# Approximate values from a learned model for possibly hypothetical materials (not first-principles results)

Ir3Lu on an a-HfO2 substrate, with 2 O/nm² at the interface by ML-DFT-r2SCAN (remark: a learned potential made the glass; this method failed a lab check) → EWF 4.35 eV
SbAl on amorphous SiO2 by ML-DFT-r2SCAN (remark: a learned potential made the glass; this method failed a lab check) → EWF 3.88 eV
crystalline CdN on an a-HfSiO4 substrate, with 2 O/nm² at the interface by ML-DFT-r2SCAN (remark: a learned potential made the glass; this method failed a lab check) → EWF 4.77 eV
crystalline Ti3ZrN4 on an a-HfO2 substrate, with 4.5 O/nm² at the interface by ML-DFT-r2SCAN (remark: a learned potential made the glass; this method failed a lab check) → EWF 4.66 eV
largely disordered Zn3Nb on an a-HfO2 substrate by ML-DFT-r2SCAN (remark: a learned potential made the glass; this method failed a lab check) → EWF 3.85 eV
IrNi on an a-HfSiO4 substrate by ML-DFT-r2SCAN (remark: a learned potential made the glass; this method failed a lab check) → EWF 4.83 eV
In3Hf on amorphous Al2O3 with 2 O/nm² between them by ML-DFT-r2SCAN (remark: a learned potential made the glass; this method failed a lab check) → EWF 4.22 eV
Fe3Tc on an a-ZrO2 substrate, with 4.5 O/nm² at the interface by ML-DFT-r2SCAN (remark: a learned potential made the glass; this method failed a lab check) → EWF 4.64 eV